Machine-learning estimates, not calculations

Ga on In's site next to K on In's site in c-In2O3 was studied in ML-estimated HSE06, where its binding energy (positive if they attract) (Ga_In(0) + K_In(0) → Ga_In–K_In(0)) equals 0.74 eV.
Ag on C's site next to B on C's site in 3C-SiC was studied in ML-estimated HSE06, where its binding energy with the Fermi level at the valence band's top equals 1.16 eV.